Estimates from a network trained on simulations for known or invented materials (not calculations):

With ML-r²SCAN, we obtain for Al₃Nb/a-Al₂O₃ (remark: a learned potential made the glass) a work of adhesion W_ad for rigid separation of 1.51 J/m^2.

With ML-r²SCAN, we obtain for WBi on amorphous ZrO2 (remark: a learned potential made the glass) a work of adhesion W_ad for rigid separation of 0.24 J/m^2.

With ML-r²SCAN, we obtain for Lu₃Mn/a-HfSiO₄ (remark: a learned potential made the glass) a work of adhesion W_ad for rigid separation of 3.15 J/m^2.

With ML-r²SCAN, we obtain for CoTa/a-HfO₂, with 7 interfacial O atoms per nm² (remark: a learned potential made the glass) a work of adhesion W_ad for rigid separation of 2.95 J/m^2.